Rough figures, taken from calculations and perturbed at random

With approximate DFT (r2SCAN), we obtain for interstitial vanadium diffusion in ordered Si0.5Ge0.5 [F-43m] (ordered zinc-blende, q=0, unpaired electrons: 1) (remark: If the spin changes on the way, to 5 unpaired electrons, the barrier in r2SCAN could be as low as 0.89 eV; If the spin changes on the way, to 5 unpaired electrons, the barrier in HSE06 could be as low as 0.68 eV; If the spin changes on the way, to 3 unpaired electrons, the barrier in r2SCAN could be as low as 1.07 eV; If the spin changes on the way, to 3 unpaired electrons, the barrier in HSE06 could be as low as 0.86 eV) a migration energy (E_m) for three-dimensional transport of 0.98 eV.
Calculations on N(C) diffusing via V(C) carrying total charge +2 in SiC (4H, unpaired electrons: 1) with approximate r2SCAN yield a hopping barrier for long-range diffusion (within the (0 0 1) plane) of 4.59 eV.
Calculations on the N_C-V_C pair, q = 0 in C (diamond-cubic, unpaired electrons: 1) with approximate r2SCAN yield a long-range migration barrier (in all three dimensions) of 6.1 eV.
Calculations on mobile interstitial B, q = +3 in ZnS (zinc-blende) with approximate HSE06 yield a migration barrier (in all three dimensions) of 1.37 eV.
With approximate r2SCAN, we obtain for the +5 state of P atom at an interstitial site in Y2O3 [Ia-3] (bixbyite) (remark: r2SCAN's barrier changed by -0.50 eV from the smaller supercell to the larger, so it may not be converged in the cell's size) an energy barrier for diffusion (excluding formation) (in all three dimensions) of 2.7 eV.
With approximate r2SCAN, we obtain for the -1 state of interstitially diffusing Br in LiTaO3 [R3c] (rhombohedral) (remark: In r2SCAN another form that isn't compact lies up to 0.5 eV below the one that the barrier counts from; The lowest form's or the saddle's largest moves, in the smaller cell and then in HSE06, add up to over 0.8 Å, so HSE06's value is less sure) a migration enthalpy (in all three dimensions) of 1.26 eV.
With approximate HSE06, we obtain for interstitial Al, q = +1 in zinc-blende InP a migration barrier (in all three dimensions) of 0.85 eV.
With approximate HSE06, we obtain for He in interstitial configuration in the 0 charge state in SrTiO3 (tetragonal) a rate-limiting migration barrier (in all three dimensions) of 1.11 eV.
With approximate r2SCAN, we obtain for the -1 state of vacancy-mediated N_O (V_O partner) in Ga2O3 [C2/m] (β-phase) a diffusion barrier (along [0 1 0]) of 3.46 eV.
Calculations on migration of interstitial Ar in InGaZnO4 [P2/m] (ordered crystalline, charge 0) with approximate r2SCAN yield a diffusion barrier (along [0 1 0]) of 0.55 eV.
With approximate HSE06, we obtain for interstitially diffusing B, q = +3 in tetragonal ZrO2 (remark: With this defect the whole of the smaller supercell can distort from the tetragonal structure, and fall in r2SCAN by 0.2 eV) a diffusion barrier (within the (0 0 1) plane) of 0.6 eV.
Calculations on Cl migration by the vacancy mechanism in CaF2 [Fm-3m] (fluorite-type, on F's site, paired with a vacancy of F, charge +1) with approximate HSE06 yield an energy barrier for diffusion (excluding formation) (in all three dimensions) of 0.32 eV.
With approximate r2SCAN, we obtain for Mg on the Ti site paired with a Ti vacancy, q = -6 in TiO2 (rutile) (remark: 1 of the search's elastic bands or relaxations gave no result, which could hide a lower path; The guest and the vacancy have formal charges of one sign, so they may repel, and be kept together only by the definition) a migration barrier (in all three dimensions) of 1.59 eV.
Calculations on F(i) in the +1 charge state in BeO (wurtzite) with approximate HSE06 (remark: At the highest saddle the closed shell isn't the lowest electronic state) yield a migration barrier (in all three dimensions) of 2.99 eV.
With approximate r2SCAN, we obtain for vacancy-assisted diffusion of substitutional vanadium on Ta sites in cubic Ta [#229] (bcc) an E_m (3D) of 0.68 eV.
Calculations on Cr_W + V_W complex in bcc W with approximate r2SCAN (remark: The final single points moved r2SCAN's barrier by +0.25 eV, so it depends on the k-points, or on which electronic state a run finds) yield a migration energy (in all three dimensions) of 2.41 eV.